compound & symmetry & system & theory & result \\
\hline
Li8GeO6 & R-3 & at 300 K & ML-DFT-r2SCAN & phonon frequency below which 50% of the heat is carried 94 cm-1 \\
K6O2Se & P31m & - & ML-r²SCAN+rVV10 shifted to the HSE06 gap & n⊥c (λ = 589 nm) 1.9 \\
Ca-La-Hf compound CaLaHf2 & I4/mmm, no. 139 & - & ML-DFT-r2SCAN & reflectance at the local minimum of the reflection spectrum 51 % \\
Sr2Cd5SiTe5S4 & C2/c, no. 15 & - & ML-r²SCAN+rVV10 shifted to the HSE06 gap & optical anisotropy Δn (589 nm) 0.16 \\
La-Ag-Au compound La4AgAu & P4/mcc, no. 124 & - & ML-DFT-r2SCAN & imaginary part of the interband dielectric function at 1.25 eV 40 \\
Y-Co-Ga compound YCo2Ga & Pmma, no. 51 & - & ML-DFT-r2SCAN & reflectance at the local minimum of the reflection spectrum 50 % \\
Ca-Au-Y compound Ca2Au3Y5 & P-4m2, no. 115 & - & ML-DFT-r2SCAN & imaginary part of the interband dielectric function at 1 eV 32 \\
C21H15OGe2 & P-1, no. 2 & - & ML-r²SCAN+SOC & spin splitting ΔCB 0 meV \\
Sr2BaPt & Amm2 & - & ML-r²SCAN+rVV10 & imaginary part of the interband dielectric function at 3 eV 5.0 \\
Sr6Al6VGeRh2 & P-4m2, no. 115 & - & ML-r²SCAN+rVV10 & imaginary part of the interband dielectric function at 1.25 eV 24 \\
Ba3HfMn2P3N7 & P-1 & - & ML-r²SCAN shifted to the HSE06 gap & optical anisotropy Δn (589 nm) 0.5 \\
gold zinc arsenide Au8Zn3As2 & Cmmm, no. 65 & - & ML-DFT-r2SCAN & optical dielectric constant (real part, 633 nm) -14 \\
Ba6N3Br2Cl & P-3m1, no. 164 & - & ML-r²SCAN+rVV10 shifted to the HSE06 gap & n⊥c (λ = 589 nm) 2.4 \\
cesium sodium manganese hydride Cs2NaMnH6 & P-3m1, no. 164 & - & ML-DFT-r2SCAN & CB1–CB2 separation within the CBM spin channel 0.2 eV \\
lithium thulium molybdenum oxide LiTmMo2O8 & P2/c, no. 13 & - & ML-DFT-r2SCAN & total IR intensity 10632 km/mol \\
Y2OS2 & Cmc21, no. 36 & at 300 K & ML-DFT-r2SCAN & phonon frequency below which 50% of the heat is carried 58 cm-1 \\